Surrogate-model predictions

Calculations on the Zn(Ga)-Sr(In) complex in IGZO (InGaZnO4) (#10) (ordered alloy) with estimated HSE06 yield a binding energy (positive if they attract) (Sr_In(0) + Zn_Ga(0) → Sr_In–Zn_Ga(0)) of 0.23 eV. With ML-estimated HSE06, we obtain for the N(O)-La(In) complex in cubic indium(III) oxide a binding energy (positive if they attract) (between neutral defects) of -0.16 eV.